Estimates, from a fitted model

For each compound: ML-estimated band-gap energy [electron-volts]; ML-estimated thermal conductivity κ [W/(m K)]; ML-estimated shear modulus G [GPa]; ML-estimated enthalpy of formation [eV atom⁻¹]; ML-estimated Debye temperature [K]
CuGeS2 (No. 225) 1.58 3.47 29 -0.38 297
Eu(RbO)3 2.84 1.64 15 -2.13 209
ReP2H9 4.74 3.16 9 -0.04 264
EuHO 1.72 3.27 35 -2.14 309
La3As0.99P0.01O5Br2 4.13 1.81 31 -3.01 277
Pb0.97Ba0.03S 0.50 1.76 29 -0.55 192
Ni3Se8SnAs2 0.78 1.27 22 -0.33 213
AgBi5S8 0.81 0.96 18 -0.32 181